# A fitted model's guesses for materials that may not exist

crystal, symmetry, case, functional, remark, result
Al3 Cu9 Ge1 (0001) surface, P63/m, -, ML-r2SCAN, -, work function 4.83 eV
TlAsO2, Ama2, "Tl migration by the interstitial mechanism, charge: 1, path: the easiest", ML-HSE06 on a learned potential's paths, -, migration barrier 0.13 eV
AgTi2N3, P21/m, (10-1) surface, ML-r2SCAN+rVV10, -, ionization potential 5.09 eV
C5H3AgO3, P21/c, -, ML-HSE06, -, estimated band gap 3.61 eV
non-crystalline Ga25Ge29Se46 (at.%), -, -, ML-r2SCAN+D3, a learned potential made the glass, estimated gap without tail states 1.61 eV
"zircon-type hafnium silicate (101) covered by orthorhombic Ru2Si (010), lattice match 3", -, -, ML-r2SCAN+rVV10, this method failed a lab check, work of separation 1.32 J/m²
Cs1 Fe1 O6 Rb3 Ru1, P1, -, ML-r2SCAN+U, -, bulk modulus 37.4 GPa
ordered CdTe0.25Se0.75, P-4m2, -, ML-r2SCAN+rVV10, -, electron effective mass 0.102 m_e